Cr(110) on BeO(10−10) (wurtzite structure) by ML-r2SCAN+rVV10 with HSE06 band edges → electron barrier 4.99 eV
NaCl (110) covered by In (101) by ML-r2SCAN+rVV10 with HSE06 band edges → electron barrier 2.55 eV
ZrO2-ended BaZrO3 (001) covered by Re (0001) by ML-r2SCAN+rVV10 with HSE06 band edges → electron barrier 1.56 eV
Bi(0001) on LaScO3(100) (orthorhombic perovskite structure) by ML-r2SCAN+rVV10 with HSE06 band edges → electron barrier 2.97 eV
Al(001) on ZrO2(210) (polar orthorhombic hafnia structure) by ML-r2SCAN+rVV10 with HSE06 band edges → electron barrier 1.34 eV
SnO2 (101) covered by Pt (001) by ML-r2SCAN+rVV10 with HSE06 band edges → electron barrier 0.38 eV
PbO (001) covered by Cr (110) by ML-r2SCAN+rVV10 with HSE06 band edges → electron barrier 0.54 eV
ZnGa2O4 (001) covered by RuAl (110) by ML-r2SCAN+rVV10 with HSE06 band edges → electron barrier 0.77 eV
Li(110) on Li2SiO3(100) (lithium metasilicate structure) by ML-r2SCAN+rVV10 with HSE06 band edges → electron barrier 1.36 eV
Y2Si2O7 (110) covered by Na (110) by ML-r2SCAN+rVV10 with HSE06 band edges → electron barrier 1.31 eV
B2O3 (01−11) covered by In (101) by ML-r2SCAN+rVV10 with HSE06 band edges → electron barrier 2.67 eV
bixbyite-structured In2O3 (110) covered by Co (0001) by ML-r2SCAN+rVV10 with HSE06 band edges → electron barrier -0.25 eV
zinc blende-structured BN (110) covered by Ga (010) by ML-r2SCAN+rVV10 with HSE06 band edges → electron barrier 2.70 eV
LiGaO2 (100) covered by Sn (100) by ML-r2SCAN+rVV10 with HSE06 band edges → electron barrier 1.62 eV
MgWO4 (010) covered by Au (111) by ML-r2SCAN+rVV10 with HSE06 band edges → electron barrier 1.75 eV
baddeleyite-structured ZrO2 (−111) covered by W (110) by ML-r2SCAN+rVV10 with HSE06 band edges → electron barrier 1.48 eV
PbWO4 (001) covered by CuPd (110) by ML-r2SCAN+rVV10 with HSE06 band edges → electron barrier 1.71 eV
β-gallia-structured Ga2O3 (010) covered by Zr (0001) by ML-r2SCAN+rVV10 with HSE06 band edges → electron barrier 0.42 eV
GaN (10−10) covered by Tl (0001) by ML-r2SCAN+rVV10 with HSE06 band edges → electron barrier 1.26 eV
Tl(0001) on LiF(110) (rock salt structure) by ML-r2SCAN+rVV10 with HSE06 band edges → electron barrier 5.68 eV
MgWO4 (010) covered by TiN (001) by ML-r2SCAN+rVV10 with HSE06 band edges → electron barrier 0.25 eV
Bi(0001) on NaTaO3(001) (orthorhombic perovskite structure) by ML-r2SCAN+rVV10 with HSE06 band edges → electron barrier 0.42 eV
4H-structured SiC (11−20) covered by Cr (110) by ML-r2SCAN+rVV10 with HSE06 band edges → electron barrier 1.35 eV
ZnO (11−20) covered by Fe (110) by ML-r2SCAN+rVV10 with HSE06 band edges → electron barrier -0.10 eV
Sn-ended SrSnO3 (010) covered by V (110) by ML-r2SCAN+rVV10 with HSE06 band edges → electron barrier 0.07 eV
AlF3 (01−12) covered by In (101) by ML-r2SCAN+rVV10 with HSE06 band edges → electron barrier 1.40 eV
BeO (10−10) covered by Sr (001) by ML-r2SCAN+rVV10 with HSE06 band edges → electron barrier 3.57 eV
LaAlO3 (10−10) covered by Ni (001) by ML-r2SCAN+rVV10 with HSE06 band edges → electron barrier 1.97 eV
GaPO4 (01−12) covered by Ru (0001) by ML-r2SCAN+rVV10 with HSE06 band edges → electron barrier 2.62 eV
Cr(110) on ZnF2(100) (rutile structure) by ML-r2SCAN+rVV10 with HSE06 band edges → electron barrier 1.39 eV
BaSO4 (001) covered by CuZn (110) by ML-r2SCAN+rVV10 with HSE06 band edges → electron barrier 4.19 eV
AlF3 (10−10) covered by Cu (111) by ML-r2SCAN+rVV10 with HSE06 band edges → electron barrier 2.50 eV